Estimated by a model fitted to DFT

crystal & method & remark & work of separation [J/m²] \\
\hline
P63/mmc C(0001) on P42/nmc HfO2(001) & ML-r²SCAN+rVV10 & this method failed a lab check: work of separation & 0.35 \\
monoclinic Ni$_3$Sn$_4$(100)/rhombohedral RbYS$_2$(0001) & ML-r²SCAN+rVV10 & this method failed a lab check: work of separation & 0.3 \\
cubic NaF(100)/cubic Rb$_2$TeCl$_6$(100) & ML-r²SCAN+rVV10 & - & 0.18 \\
Pm-3m HoMg(100) on I4/mcm Ta2B(001) & ML-r²SCAN+rVV10 & - & 3.44 \\
rhombohedral Ti$_8$C$_5$(0001)/tetragonal FeNi(001) & ML-r²SCAN+rVV10 & - & 4.98 \\
B2 NdCd(100)/rhombohedral Sr$_3$P$_2$O$_8$(01$\bar{1}$2) & ML-r²SCAN+rVV10 & this method failed a lab check: work of separation & 1.03 \\
cubic TiIr$_3$(110)/hexagonal V$_2$AlC(0001) & ML-r²SCAN+rVV10 & - & 5.8 \\
hexagonal WB$_2$(0001)/monoclinic ZnSiO$_3$(100) & ML-r²SCAN+rVV10 & this method failed a lab check: work of separation & 2.5 \\
orthorhombic Cu$_3$Sn(100)/cubic YB$_{12}$(111) & ML-r²SCAN+rVV10 & - & 3.09 \\
hexagonal MoN(10$\bar{1}$0)/cubic SrTl(100) & ML-r²SCAN+rVV10 & - & 1.94 \\
P-3m1 SiTe2(10-10) on C2/m Al2O3(100) & ML-r²SCAN+rVV10 & this method failed a lab check: work of separation & 0.22 \\
hexagonal Mo$_2$GaC(10$\bar{1}$0)/orthorhombic PtO$_2$(110) & ML-r²SCAN+rVV10 & this method failed a lab check: work of separation & 2.65 \\
cubic HoTe(100)/CuAu-type NbIr(101) & ML-r²SCAN+rVV10 & - & 2.28 \\
cubic Laves phase NdMg$_2$(110)/γ-Ca$_2$GeO$_4$(100) & ML-r²SCAN+rVV10 & this method failed a lab check: work of separation & 1.24 \\
rhombohedral TlBiS$_2$(01$\bar{1}$2)/cubic Si(111) & ML-r²SCAN+rVV10 & - & 1.61 \\
cubic perovskite RbCaF$_3$(110)/half-Heusler DyNiSb(110) & ML-r²SCAN+rVV10 & - & 1.28 \\